formula & space group & theory & remark & predicted least direct gap with spin-orbit coupling [eV] \\
\hline
Cs2Li2GeTe4 & C2/m & ML-r²SCAN+rVV10 & - & 0.57 \\
Ba2B2Te5Se & Pna21 & ML-HSE06 & - & 1.54 \\
SrYAgSSe2 & Cmcm & ML-HSE06 & - & 2.49 \\
LaAgSeS & R-3m & ML-HSE06 & - & 2.49 \\
KLa(BH4)4 & P-42m & ML-GW (G₀W₀@r²SCAN) & - & 8.79 \\
Rb6HgS4 & R3 & ML-HSE06 & - & 2.60 \\
Tl2SrSnTe4 & P6_3mc & ML-r²SCAN+rVV10 & - & 0.50 \\
TmAlTe2Se2 & I4/m & ML-r²SCAN+rVV10 & 4f levels left out & 1.36 \\
Zn(BH3)2I2 & C2/m & ML-r²SCAN+rVV10 & - & 3.91 \\
C9H10AgNO2 & P21 & ML-r²SCAN+rVV10 & - & 3.34 \\
La2Hf2IN4Cl & P2_1/m & ML-r²SCAN & - & 1.90 \\
Rb2NaPaTe4 & P2/m & ML-r²SCAN+rVV10 & - & 0.82 \\
Cs4BeSb2 & R-3m & ML-HSE06 & - & 1.69 \\
NaTlBr4 & C2/m & ML-r²SCAN+rVV10 & - & 1.59 \\
Tl4Ti2S11 & P-1 & ML-r²SCAN+rVV10 & - & 1.29 \\
AgSbCr2O8 & I-4 & ML-HSE06 & - & 1.97 \\
BaSr3Ti4O12 & Im-3 & ML-r²SCAN & - & 2.29 \\
AgPS & Pca2_1 & ML-r²SCAN+rVV10 & - & 1.24 \\
Mg2MoN3O11 & R3m & ML-GW (G₀W₀@r²SCAN) & - & 4.08 \\
C12H28ClN & I-4 & ML-HSE06 & - & 6.62 \\
In2Ag2Bi6Te10Se3 & I-4m2 & ML-HSE06 & - & 0.45 \\
elpasolite Cs2KYF6 & - & ML-GW (G₀W₀@r²SCAN) & - & 9.07 \\
Ba3SeS2 & P-1 & ML-r²SCAN+rVV10 & - & 2.45 \\
Cs2Sn(PO4)2 & P-3 & ML-r²SCAN & - & 4.76 \\